## SrCuZn<sub>2</sub> in R3m, No. 160
ML-r2SCAN meta-GGA results
ω<sub>p</sub>: 5.87 eV

## Hf<sub>3</sub>ZrPd<sub>12</sub> in P4/mmm, No. 123
ML-r2SCAN meta-GGA results
ω<sub>p</sub>: 2.62 eV

## La<sub>5</sub>AsTe<sub>5</sub> in C2/m, No. 12
ML-r²SCAN+rVV10 results
ω<sub>p</sub>: 2.88 eV

## Ti<sub>9</sub>Co<sub>4</sub>PdPt<sub>9</sub>Au in P-3m1, No. 164
ML-r2SCAN meta-GGA results
ω<sub>p</sub>: 2.36 eV

## HfSc3Nb3AgC4 in C2/c
ML-r2SCAN meta-GGA results
ω<sub>p</sub>: 2.33 eV

## Li<sub>2</sub>Ca<sub>2</sub>Y<sub>4</sub>In<sub>5</sub>Ge<sub>7</sub> in Pmn2<sub>1</sub>, No. 31
ML-r2SCAN meta-GGA results
plasma energy ħω_p (r2SCAN): 2.87 eV

## TaMnHg3Pd6Pt in P4/mmm
ML-r2SCAN meta-GGA results
ω<sub>p</sub>: 3.14 eV

## Ca<sub>2</sub>Ag<sub>4</sub>GeP<sub>3</sub> in P-4m2, No. 115
ML-r2SCAN meta-GGA results
ω<sub>p</sub>: 3.62 eV